Estimated by a model fitted to DFT

Compound	Theory	Interface separation energy [J/m2]
Nb5Ge3(110) [I4/mcm] on Mo5Ge3(110) [I4/mcm]	estimated r²SCAN+rVV10	4.69